formula	symmetry	method	magnetization M [μB/atom]
SrLaZnSi	Cmcm, no. 63	ML-DFT-r2SCAN	0.021
CuCdSiO4	Imma, no. 74	ML-r2SCAN+U	0.000
Sr4S3	P-3m1, no. 164	ML-r2SCAN+rVV10	0.001
Sc6Al8Ge9O39	P41212, no. 92	ML-DFT-HSE06	0.000
Li4O(NO3)2	P-4n2, no. 118	ML-DFT-HSE06	0.000
ordered Ta0.8Nb1.2O5	Pmmn, no. 59	ML-DFT-r2SCAN	0.000
ScPt2Si2	I4/mmm, no. 139	ML-DFT-r2SCAN	0.000
MnCrTi3(AsO4)6	P1, no. 1	ML-r2SCAN+U	0.112